crystal  symmetry  case  theory  remark  result
LiGe₃SbTe₅  Cm, no. 8  -  ML-r2SCAN+rVV10  -  ρ 5.94 g cm⁻³
Mn₄Fe₁₃Co₁₃  Cm, no. 8  -  ML-r2SCAN meta-GGA  -  volume magnetization μ0M 2.370 T
I₆H₁₀ClN₃  C2/c, no. 15  -  ML-r2SCAN+rVV10 shifted to the HSE06 gap  -  estimated absorption onset relative to the band gap 0.111 eV
Zn12Fe3Cu7Sn3  Pm  -  ML-r2SCAN meta-GGA  -  volume 14.4 Å³/atom
Zr4GeSi3  P21/m  neutral Ge vacancy, Ge-rich  ML-r2SCAN meta-GGA  -  formation energy before relaxation 3.02 eV
SrCa₂ZnN  P4/mmm, no. 123  -  ML-r2SCAN+rVV10  -  elastic modulus 80 GPa
Ba3Mg3Hg2Te2Se6  Cm  Ba vacancy, in the growth that favours it most  ML-r2SCAN+rVV10 with HSE06 band edges  further charges may be stable  formation energy in the 0 charge state with the Fermi level at the valence band maximum 2.11 eV
Sr3Hf2ZrN6  C2/m  -  ML-r2SCAN meta-GGA  -  hole effective mass including the polaron correction 0.67 m_e